Surrogate-model predictions

| Formula | Theory | Remark | Result |
|---|---|---|---|
| P21/c LaTaO4(100) on Pnma LaGaO3(001) | ML-r2SCAN+rVV10 | - | interface separation energy 1.58 J m⁻² |
| I41/amd Zr9S2(001)/P213 RuGe(100) stack | ML-r2SCAN+rVV10 | this method failed a lab check: work of separation | interface separation energy 4.27 J m⁻² |
| Fm-3m Ag(111)/F-43m BeSe(111)A stack | ML-r2SCAN+rVV10 | this method failed a lab check: work of separation | interface separation energy 0.77 J m⁻² |
| R-3 Y6WO12(11-20)/P-3m1 ZrS2(0001) stack | ML-r2SCAN+rVV10 | - | interface separation energy 0.48 J m⁻² |
| R-3m AgScO2(0001)/Pnma LaCrO3(110) stack | ML-r2SCAN+rVV10 | - | interface separation energy 1.87 J m⁻² |
| P21/m MoTe2(001) on Fdd2 Ag2O3(010) | ML-r2SCAN+rVV10 | this method failed a lab check: work of separation | interface separation energy 1.44 J m⁻² |
| Im-3m K(111) on P63/mmc Hf(0001) | ML-r2SCAN+rVV10 | - | interface separation energy 1.02 J m⁻² |
| P21/m Pt6Si5(001)/P21212 Pd7Se4(110) stack | ML-r2SCAN+rVV10 | - | interface separation energy 2.62 J m⁻² |
| Fm-3m Au(111) on P-3m1 Sb2Te(0001) | ML-r2SCAN+rVV10 | - | interface separation energy 1.05 J m⁻² |
| Fe(110)–S-ended Ti2SC(0001) (211 MAX type) interface | ML-r2SCAN+rVV10 | this method has passed no lab check, and failed one on pairs that react | work of interfacial separation per unit area 2.55 J m⁻² |
| I41md TaP(103)/P63/mmc BN(0001) stack | ML-r2SCAN+rVV10 | this method failed a lab check: work of separation | interface separation energy 0.35 J m⁻² |
| I4/mmm ZrH2(101)/I4/mmm MoSi2(110) stack | ML-r2SCAN+rVV10 | - | interface separation energy 2.89 J m⁻² |
| Im-3m V(100)/P-6m2 WC(10-11) stack | ML-r2SCAN+rVV10 | - | interface separation energy 5.49 J m⁻² |
| I4/m Nb5Se4(100)/P4/nmm Ta2Se(001) stack | ML-r2SCAN+rVV10 | - | interface separation energy 0.3 J m⁻² |
| Cmcm TaB(001)/Fm-3m ScB12(111) stack | ML-r2SCAN+rVV10 | - | interface separation energy 5.4 J m⁻² |
| I4/m Ti4O5(100)/Pbcn FeAl3Si2(001) stack | ML-r2SCAN+rVV10 | - | interface separation energy 2.32 J m⁻² |
| P-421m BaTe3(100)/P-3m1 MgBr2(0001) stack | ML-r2SCAN+rVV10 | - | interface separation energy 0.15 J m⁻² |
| P4/mmm MnIr(110)/Pm-3m TmIn3(110) stack | ML-r2SCAN+rVV10 | - | interface separation energy 3.07 J m⁻² |
| P63/mcm Y5Si3(0001)/P63/mmc Mg(0001) stack | ML-r2SCAN+rVV10 | - | interface separation energy 1.54 J m⁻² |
| Fm-3m DyH2(111) on Pnma YF3(111) | ML-r2SCAN+rVV10 | this method failed a lab check: work of separation | interface separation energy 1.06 J m⁻² |
| Amm2 BaTiO3(100)/Fd-3m ZnCr2O4(100) stack | ML-r2SCAN+rVV10 | - | interface separation energy 2.08 J m⁻² |
| P42/mnm Ti2N(210)/P21/m ZrS3(001) stack | ML-r2SCAN+rVV10 | this method failed a lab check: work of separation | interface separation energy 3.14 J m⁻² |
| P21/c Ca3WO6(010)/R3m MoS2(0001) stack | ML-r2SCAN+rVV10 | - | interface separation energy 0.41 J m⁻² |
| P4/mbm Hf3Ge2(100)/Pbcn Mo2C(101) stack | ML-r2SCAN+rVV10 | - | interface separation energy 4.74 J m⁻² |